amorphous zinc gallium indium oxide (Ga/(Zn+Ga+In) = 0.24, In/(Zn+Ga+In) = 0.13) by ML-r²SCAN+rVV10 (remark: a learned potential made the glass) => energy of formation -1.7 eV atom⁻¹
Mg3(PO4)2-III, (001) surface plane, from the bulk band edges by ML-HSE => IP 8.5 eV
amorphous Hf0.57Al0.24Zr0.19O1.88 by ML-r²SCAN+rVV10 (remark: a learned potential made the glass) => Young's modulus (Y) 150 GPa
As solute in Al at 700 K by ML-r²SCAN => ΔG_seg at grain boundaries -0.5 eV
Rh2S3(001) deposited on InGaAs2(112) [zincblende (110)] by ML-r²SCAN+rVV10 with HSE06 band edges => VBM of the film relative to the substrate -0.3 eV
HgCd2Te2S (Cmc21) by ML-r²SCAN and r²SCAN+rVV10 => static dielectric constant κ 13
BSiS3 (C2/m) by ML-r²SCAN and r²SCAN+rVV10 => static dielectric constant κ 7
Bi(0001)/TbNiSb(110) by ML-r²SCAN+rVV10 with HSE06 band edges (remark: this method failed a lab check; 4f levels left out) => n-type barrier height 0.2 eV
W3N (I4/mmm) by ML-PBEsol + SOC => electron-phonon resistivity at 300 K 22 uOhm cm
SrLaAgTe3 (P21/m), N on Te's site by ML-r²SCAN+rVV10 with HSE06 band edges (remark: further charges may be stable) => E(0/+) - E_VBM 0.0 eV
CsRb2TlBr4 (Pmm2) by ML-r²SCAN+rVV10 => formation energy from the elements -1.7 eV atom⁻¹
Ba2SrTeO6 (R-3), H interstitial defect (H(i)), at the chemical potential limit most favorable to the defect by ML-r²SCAN with HSE06 band edges (remark: further charges may be stable) => formation energy for EF in the middle of the band gap 1.1 eV